Estimates for ideal, clean interfaces

Task: estimate the ML-predicted r2SCAN+rVV10 result for a B2 HoMg(110)/tetragonal Hf$_3$Ge(100) stack.
Answer: ideal work of separation (W$_{sep}$) 2.67 J/m2

Q: What does ML-predicted r2SCAN+rVV10 give for a TaN(10-11) (P-6m2)/tetragonal MnIr(110) stack?
A: The ideal work of separation (W$_{sep}$) is 4.6 J/m2.